Surrogate-model predictions for materials that may not exist (not calculations).

[ML-r2SCAN+U+rVV10] Al2Cl9Cs3Na (space group C2/m): me* = 1.63 m_e
[ML-r2SCAN+rVV10] ThSc2Ge5O15 (space group P-1): hole effective mass = 6.7 m_e
[ML-r²SCAN] Zr2RuSb2 (space group R3m), at 300 K: isotopically pure lattice thermal conductivity = 8.7 W/(m·K)
[ML-HSE] Be2SeTe (space group P-4m2), Br incorporated on the Se sublattice (Br(Se)) (remark: further charges may be stable): donor level (0/1+) above Ev = 2.52 eV